Estimates for ideal, clean interfaces

* PdTe (101̄0)/Mo₅Si₃ (110) stack: ML-estimated r2SCAN+rVV10 interfacial work of separation 2.71 J m-2
* Na (110)/RhSi (110) stack: ML-estimated r2SCAN+rVV10 interfacial work of separation 1.56 J m-2
* RuAl (110)/scheelite-type BaWO₄ (001) interface: ML-estimated r2SCAN+rVV10 (remark: this method failed a lab check: a work of adhesion's change between two substrates) interfacial work of separation 0.62 J m-2
* CoSi₂ (110)/Sr₃BiN (110) stack: ML-estimated r2SCAN+rVV10 (remark: this method failed a lab check: work of separation) interfacial work of separation 1.36 J m-2